A fitted model's guesses for known or invented materials (not simulated directly).

crystal; space group; system; theory; remark; result
platinum diselenide monolayer contacted by molybdenum disilicide (110); -; -; ML-r²SCAN+rVV10; -; work of adhesion W_adh for rigid separation 1.13 J/m2
Gd₁₀Lu₃Sc₃O₂₄; R3; -; ML-r²SCANh; without LO-TO splitting; maximum zone-center phonon frequency (no LO-TO splitting) 638 cm^-1
BL Bi₃Te₄; -; -; ML-r²SCAN+rVV10; this method failed a lab check; separation work 0.332 J/m2
amorphous Si79La14Ta7 oxynitride with 22% N; -; -; an ML model of a learned potential; -; mass per unit volume 3.48 g/cm^3
Ga; P6₃/mmc; dilute Ag solute; ML-r2SCAN; -; impurity solution energy relative to its pure element 0.40 eV
amorphous (SiO₂)₀.₆₉(Ta₂O₅)₀.₁₄₉(MgO)₀.₁₆₁; -; -; ML-r²SCAN with HSE06's shift; "a learned potential made the glass; this method failed a lab check"; estimated Tauc gap 5.21 eV
TaSe(AsSe4); Cc; -; ML-r2SCAN; -; static k value 11.0
amorphous Si56Mg44 oxynitride with 7% N; -; -; an ML model of a learned potential; -; mass per unit volume 2.61 g/cm^3
R-3m Bi(01-12) on Pnnm PtO2(100); -; -; ML-r²SCAN+rVV10 with HSE06 band edges; this method failed a lab check; n-type barrier height 0.92 eV
ordered Cs₀.₅K₀.₅BO₂; I4̄2d; -; ML-r2SCAN; -; static k value 6.7
CaHf₃ gate on a-HfO₂; -; -; ML-r2SCAN; "a learned potential made the glass; this method failed a lab check"; effective work function (EWF) 3.27 eV
ErMnO3; Pnma; at 300 K; ML-r2SCAN; -; lattice contribution to thermal conductivity in the isotopically pure limit 5.2 W m⁻¹ K⁻¹
Zn₂MnSnO₆; P3̄1c; -; ML-r²SCAN+U; -; shear modulus G 65 GPa
Ba₂LuBi₂F(201) slab; P2₁2₁2₁; -; ML-r²SCAN+rVV10; -; surface energy 0.66 J/m2
hafnium disulfide monolayer contacted by nickel monoaluminide (110); -; -; ML-r²SCAN+rVV10; -; work of adhesion W_adh for rigid separation 0.57 J/m2
Ca₂CuGe₅O₁₃; I4̄2m; -; ML-r2SCAN; -; average electron effective mass 9.7 m0
AmN(100) slab; Fm3̄m; -; ML-r2SCAN; -; surface energy 1.01 J/m2
BaZnB₂O₅; C2; -; ML-r2SCAN; -; estimated bandgap energy 4.29 eV
ZrTaTi₁₂Si₂; P4/mmm; -; ML-r2SCAN; -; plasma energy 2.17 eV
Gd2NbO5; P4/n; Gd and Nb on each other's sites, charge: 0; ML-r2SCAN; -; energy required to interchange two atoms on nearby lattice sites 2.63 eV
cubic LaMg₂(111)/tetragonal germanium dioxide (110); -; -; ML-r²SCAN+rVV10; this method failed a lab check; interface separation energy 3.10 J/m2
amorphous Al39Ga35Zr26 oxide; -; -; ML-r²SCAN+rVV10; a learned potential made the glass; density (d) 4.51 g/cm^3
ordered BeTe₀.₅Se₀.₅; Pna2₁; F_Te defect; an ML model of the study of a defect (r²SCAN+rVV10, against HSE06's band edges, with one trapped carrier's self-interaction removed); further charges may be stable; defect formation energy at mid-gap under the most favorable growth conditions 2.59 eV
Ca₂Ho₃Se₆; C2/m; -; ML-HSE06; 4f levels left out; estimated bandgap energy 0.00 eV
Tl₆MgCl₈; Fm3̄m; -; ML-r²SCAN+rVV10; -; formation energy from the elements -1.35 eV atom⁻¹
Ca6Cu5Ni3Ag3Pd2; P31m; (21-30) surface; ML-r2SCAN; -; r2SCAN Ead(NH₃) -0.84 eV
cobalt(0001) deposited on zinc blende-type silicon carbide (110); -; -; ML-r²SCAN+rVV10 with HSE06 band edges; -; n-type barrier height 0.56 eV
ScPtSb; F-43m; -; ML-r2SCAN; -; optical permittivity ε_opt 15.9
BaBi5ZnW2O13Cl5; P-1; -; ML-r²SCAN+rVV10; -; bulk modulus 60 GPa
YAlSi; Cmcm; -; ML-r2SCAN; -; bulk resistivity at room temperature 15.8 micro-ohm cm
SbInO3; P-1; (-311) surface; ML-r2SCAN; -; surface energy 0.48 J/m2
Al₂UO₆; P3̄1m; -; ML-r2SCAN; -; hole eff. mass 1.73 m0